Machine-learning estimates for known or invented materials.

[ML-DFT (PBEsol)] titanium aluminum molybdenum oxide (TiAl₂MoO₈) (Cmce): bulk modulus K = 224 GPa
[ML-r²SCAN+rVV10] gadolinium tin iodide (Gd₂SnI₂) (P-3m1): bulk modulus K = 24 GPa
[ML-r²SCAN+rVV10] calcium lead tin selenide (CaPbSnSe₃) (P3m1): bulk modulus K = 52 GPa
[ML-r2SCAN meta-GGA] Zr6UPd12 (R-3): bulk modulus K = 151 GPa
[ML-r2SCAN meta-GGA] As₂MnNbO₆ (P1): bulk modulus K = 37 GPa
[ML-r2SCAN meta-GGA] intermetallic Au₃Hf₂ (Cmmm): bulk modulus K = 162 GPa
[ML-r2SCAN meta-GGA] Zr2Ti3Si4 (Pnma): bulk modulus K = 150 GPa
[ML-r²SCAN+rVV10] Sn₄TeSe₇ (R3m): bulk modulus K = 33 GPa
[ML-r2SCAN meta-GGA] CuGeAsTe (C2/m): bulk modulus K = 58 GPa
[ML-r2SCAN meta-GGA] strontium tin silicide (Sr₂SnSi) (P2₁/m): bulk modulus K = 40 GPa
[ML-r2SCAN meta-GGA] intermetallic Sc₂NiPt₂ (Immm): bulk modulus K = 148 GPa
[ML-r²SCAN+rVV10] potassium zirconium tin selenide (K₂ZrSnSe₄) (P2/c): bulk modulus K = 40 GPa
[ML-r²SCAN+rVV10] potassium hafnium sulfide (K₃HfS₄) (Pm-3m): bulk modulus K = 35 GPa
[ML-r2SCAN meta-GGA] Mn3As (Cmmm): bulk modulus K = 72 GPa
[ML-r2SCAN meta-GGA] Sc7Ti22TaMo3C33 (Cm): bulk modulus K = 238 GPa
[ML-DFT (PBEsol)] molybdenum nickel phosphide (Mo₅NiP₂) (I4): bulk modulus K = 271 GPa
[ML-r2SCAN meta-GGA] Ti3Ta2Nb7 (Imm2): bulk modulus K = 158 GPa
[ML-r2SCAN meta-GGA] LaCo2Al (P63/mmc): bulk modulus K = 79 GPa
[ML-r²SCAN+U] Sn₂O(CaO₃) (Pnma): bulk modulus K = 77 GPa
[ML-r2SCAN meta-GGA] iron tin silicide (Fe₃SnSi) (Cm): bulk modulus K = 119 GPa
[ML-r2SCAN meta-GGA] La₉YMg₆ScIr₅ (P-3m1): bulk modulus K = 50 GPa
[ML-r2SCAN meta-GGA] niobium aluminum tin germanide (NbAlSnGe) (Pbam): bulk modulus K = 108 GPa
[ML-r²SCAN+rVV10] CsMg3GaRu3S8 (Pnma): bulk modulus K = 70 GPa
[ML-r²SCAN+U+rVV10] Al₃CrInCo₂O₁₁ (P2₁): bulk modulus K = 216 GPa